According to ML-r2SCAN, Zr5Ir4Ga (P4/m) has a vibrational free energy (298 K) of -36 meV/atom.
According to ML-r2SCAN, Ag6PtF12 (R-3) has a vibrational free energy (298 K) of -22 meV/atom.
At the ML-r2SCAN level, potassium silver carbonate (Ibca, #73) shows a vibrational free energy (298 K) of 45 meV/atom.
According to ML-r2SCAN, Ca3Ta4Nb2Si12O42 (P2_1, #4) has a vibrational free energy (298 K) of 66 meV/atom.
According to ML-r2SCAN, Ca2CuO2F (R-3m) has a vibrational free energy (298 K) of 16 meV/atom.
According to ML-r2SCAN, SrSnHfS4 (P3112) has a vibrational free energy (298 K) of -26 meV/atom.
At the ML-r2SCAN level, Ba3Ni2O5 (P4/mmm, #123) shows a vibrational free energy (298 K) of 5 meV/atom.
According to ML-r2SCAN+rVV10, Nb2Co2AlSb (I-42d, #122) has a vibrational free energy (298 K) of 5 meV/atom.
According to ML-r2SCAN+U, Li4Ca3Mn4Fe6O18 (Cc, #9) has a vibrational free energy (298 K) of 37 meV/atom.
According to ML-r2SCAN, YCoMnO5 (P4/mmm) has a vibrational free energy (298 K) of 50 meV/atom.
According to ML-r2SCAN, Nb2RhP (P6_3/mmc, #194) has a vibrational free energy (298 K) of -4 meV/atom.
At the ML-r2SCAN+rVV10 level, AlCuHgSiTe4 (I-4, #82) shows a vibrational free energy (298 K) of -46 meV/atom.
At the ML-r2SCAN level, ZnGaO2 (P63/mmc) shows a vibrational free energy (298 K) of 28 meV/atom.
According to ML-r2SCAN, Cs2UTeO7 (Ama2, #40) has a vibrational free energy (298 K) of 14 meV/atom.
At the ML-r2SCAN level, strontium aluminate (P6_3, #173) shows a vibrational free energy (298 K) of 53 meV/atom.
At the ML-r2SCAN+rVV10 level, La14H10Li2O6 (P2_1/c, #14) shows a vibrational free energy (298 K) of 28 meV/atom.
According to ML-r2SCAN+U, Bi2VMo4 (I41/amd) has a vibrational free energy (298 K) of -26 meV/atom.
At the ML-r2SCAN level, double perovskite Sr2SmSbO6 shows a vibrational free energy (298 K) of 22 meV/atom.
At the ML-r2SCAN+U level, AcThPO2 (P3m1) shows a vibrational free energy (298 K) of -1 meV/atom.
At the ML-r2SCAN+rVV10 level, TlErCl4 (P2/c, #13) shows a vibrational free energy (298 K) of -55 meV/atom.
According to ML-r2SCAN+rVV10, Sc2InGeTe5 (P1, #1) has a vibrational free energy (298 K) of -55 meV/atom.
At the ML-r2SCAN+U level, YTi3FeO8 (Cc) shows a vibrational free energy (298 K) of 43 meV/atom.
According to ML-r2SCAN, LaPd2Al2 (I4/mmm) has a vibrational free energy (298 K) of -30 meV/atom.
At the ML-r2SCAN level, Ba6PtSi5O18 (P3m1, #156) shows a vibrational free energy (298 K) of 42 meV/atom.
According to ML-r2SCAN+rVV10, dicesium trisulfide (Cmc2_1, #36) has a vibrational free energy (298 K) of -52 meV/atom.
According to ML-r2SCAN, K5ThF9 (Cmc2_1, #36) has a vibrational free energy (298 K) of -16 meV/atom.
At the ML-r2SCAN level, Ca2TiSe4 (Fd-3m, #227) shows a vibrational free energy (298 K) of -30 meV/atom.
At the ML-r2SCAN level, Au(N3)2 (C2) shows a vibrational free energy (298 K) of 64 meV/atom.
At the ML-r2SCAN level, Mg2SrSe2S (Cmc2_1, #36) shows a vibrational free energy (298 K) of -21 meV/atom.
According to ML-r2SCAN, Sr2CaMg4Ni2P6 (C2/m, #12) has a vibrational free energy (298 K) of -3 meV/atom.
According to ML-r2SCAN, GeHf3O8 (P-1) has a vibrational free energy (298 K) of 46 meV/atom.
According to ML-r2SCAN, NaMn(SeO4)2 (P-1, #2) has a vibrational free energy (298 K) of 42 meV/atom.